Learned estimates of DFT results for materials that may not exist (not first-principles results).

Within ML-r²SCAN, glassy ZnO–SnO2–WO3 (49 mol% ZnO, 40 mol% SnO2, 11 mol% WO3) (remark: a learned potential made the glass) is found to have a zero-frequency dielectric constant of 15.1.

Within ML-r²SCAN, amorphous La44Al39Hf9Ti8 oxide (remark: a learned potential made the glass) is found to have a zero-frequency dielectric constant of 18.0.

glassy TeO2–Al2O3–Nb2O5 (83 mol% TeO2, 11.1 mol% Al2O3, 5.8 mol% Nb2O5) was studied in ML-r²SCAN (remark: a learned potential made the glass), where its zero-frequency dielectric constant equals 18.1.

Within ML-r²SCAN, glassy Ge18Si33Se37S12 (at.%) (remark: a learned potential made the glass) is found to have a zero-frequency dielectric constant of 9.8.

glassy Hf0.88Al0.12O1.29N0.43 was studied in ML-r²SCAN (remark: a learned potential made the glass), where its zero-frequency dielectric constant equals 21.0.

Within ML-r²SCAN, glassy Ta2O5–BaO–P2O5 (39.4 mol% Ta2O5, 48.5 mol% BaO, 12.1 mol% P2O5) (remark: a learned potential made the glass) is found to have a zero-frequency dielectric constant of 13.2.

amorphous Al56Si32Ti12 oxide was studied in ML-r²SCAN (remark: a learned potential made the glass), where its zero-frequency dielectric constant equals 7.6.

glassy Al2O3–CaO (48.1 mol% Al2O3, 51.9 mol% CaO) was studied in ML-r²SCAN (remark: a learned potential made the glass), where its zero-frequency dielectric constant equals 9.8.

glassy Si0.86B0.09Al0.05O1.03N0.6 was studied in ML-r²SCAN (remark: a learned potential made the glass), where its zero-frequency dielectric constant equals 5.41.

glassy SiO2-TiO2-HfO2 (molar ratio 47:27:26) was studied in ML-r²SCAN (remark: a learned potential made the glass), where its zero-frequency dielectric constant equals 9.9.

glassy In2O3–BaO–Al2O3 (31.1 mol% In2O3, 51.9 mol% BaO, 17 mol% Al2O3) was studied in ML-r²SCAN (remark: a learned potential made the glass), where its zero-frequency dielectric constant equals 13.7.

amorphous Si74W16B10 oxide was studied in ML-r²SCAN (remark: a learned potential made the glass), where its zero-frequency dielectric constant equals 4.51.